Machine-learning estimates, not calculations

surrogate r2SCAN+rVV10 run on Pm-3n Cr3Si(111) on P63/mmc Ta2GaC(0001) finished: work of separation = 5.74 J/m²
surrogate r2SCAN+rVV10 run on hexagonal WC(11-20)/cubic YH2(110) junction finished: work of separation = 3.58 J/m²
surrogate r2SCAN+rVV10 run on tetragonal V8N(100)/tetragonal BiOBr(001) junction (remark: this method failed a lab check: work of separation) finished: work of separation = 1.44 J/m²
surrogate r2SCAN+rVV10 run on Li(110)/thortveitite-type Y2Si2O7(111) (remark: this method failed a lab check: a work of adhesion's change between two substrates) finished: work of separation = 1.28 J/m²
surrogate r2SCAN+rVV10 run on hexagonal CdS(11-20)/cubic Na2Se(110) junction finished: work of separation = 0.46 J/m²
surrogate r2SCAN+rVV10 run on Rh(111)/ZrO2(110) (polar orthorhombic hafnia type) (remark: this method failed a lab check: a work of adhesion's change between two substrates) finished: work of separation = 1.81 J/m²
surrogate r2SCAN+rVV10 run on orthorhombic SrCO3(100)/α-CdP2(100) junction finished: work of separation = 0.47 J/m²
surrogate r2SCAN+rVV10 run on C15 YRh2(111)/fcc Ac(111) junction finished: work of separation = 2.69 J/m²
surrogate r2SCAN+rVV10 run on Pd(111)/anti-rutile-type Ti2N(110) (remark: this method has passed no lab check, and failed one on pairs that react) finished: work of separation = 4.33 J/m²
surrogate r2SCAN+rVV10 run on tetragonal AgAlS2(101)/orthorhombic FeSe2(101) junction finished: work of separation = 0.46 J/m²
surrogate r2SCAN+rVV10 run on cubic InAs(110)/rhombohedral RbTbS2(10-14) junction finished: work of separation = 0.47 J/m²
surrogate r2SCAN+rVV10 run on I41/amd ZrSiO4(100) on P21/c Ag2SiS3(10-1) finished: work of separation = 0.33 J/m²